Approximate values from a learned model for possibly hypothetical materials.

Within ML-r²SCAN, CdTe (001) contacted by Pd2Ge is found to have an interface energy E_int of 0.9 J m-2.
Within ML-r²SCAN, a-Sr0.37Si0.32Sc0.21Ti0.1O1.525 (remark: a learned potential made the glass) is found to have a formation energy per atom of -3.3 eV/atom.
Within ML-r2SCAN+rVV10 with HSE06 band edges, substitutional Cl on the O site (ClO) in orthorhombic K2LiH17C14O9 (space group Cmc2_1, #36) (remark: further charges may be stable) is found to have an acceptor ionization energy (0/-1) of 4.0 eV.
Within ML-r2SCAN+rVV10, NdCd (100)/TiAlN2 (001) [rock salt (100)] (remark: this method failed a lab check) is found to have a work of separation per unit area of 1.9 J m-2.
crystalline WYC2 on amorphous SiO2 was studied in ML-r²SCAN (remark: a learned potential made the glass; this method failed a lab check), where its WF_eff equals 3.6 eV.
tetragonal YCuGe2 (space group I4/mmm, #139) was studied in ML-r²SCAN, where its estimated VBM–CBM gap equals 0.0 eV.
Within ML-r²SCAN, trigonal La6AgIn3Se14 (space group P3, #143) is found to have a hole effective mass mp* of 1.5 m_0.
Within ML-r2SCAN+rVV10, triclinic C30H30CdF6N6O2 (space group P-1, #2) is found to have an electron effective mass of 9 m_0.
The (0001) surface of TcCo (space group P6/mmm) was studied in ML-RPBE, where its RPBE adsorption energy of N equals -0.9 eV.
Within an ML model of a dielectric-dependent hybrid + spin-orbit coupling, the KTaO3/SrSn0.75Zr0.25O3 interface, strained to La0.5Bi0.5ScO3 (001) (remark: this method failed a lab check) is found to have a valence band offset (KTaO3 relative to SrZr0.25Sn0.75O3) of 0.5 eV.
the ZrSiSe/monolayer MoSe2 junction was studied in ML-r2SCAN+rVV10 with HSE06 band edges (remark: this method failed a lab check), where its electron barrier height equals 1.2 eV.
The (110) surface of orthorhombic BeSbPO4 (space group Pbam, #55) was studied in ML-r2SCAN+rVV10, where its VBM depth below vacuum equals 6.3 eV.
S on Hf's site in Ca2HfO4 (space group Pbam) was studied in ML-r2SCAN with HSE06 band edges (remark: further charges may be stable), where its acceptor ionization energy (0/-1) equals 2.9 eV.
triclinic Cd8Bi3Sb13 (space group P1, #1) (temperature: 300) was studied in ML-r2SCAN+rVV10, where its direction-averaged phonon thermal conductivity of the isotopically pure crystal at room temperature from the Boltzmann transport equation with r2SCAN equals 1.2 W m⁻¹ K⁻¹.
Within ML-r²SCAN, B18Fe72Si10 amorphous alloy (remark: a learned potential made the glass) is found to have a density (d) of 7.0 g/cm^3.
Within ML-r2SCAN+rVV10 with HSE06 band edges, the Ir (001)/Ca-terminated CaSnO3 (010) interface is found to have an electron barrier height of 0.9 eV.